Surrogate-model predictions

ML-r²SCAN+rVV10 predicts that K (111) (Im-3m) on top of Na2Se (111) (Fm-3m) (remark: this method failed a lab check: work of separation) has a work of separation of 0.23 J/m².
ML-r²SCAN+rVV10 gives I4/mmm WSi2(001) on P63/mmc Hf(0001) a work of separation of 4.48 J/m².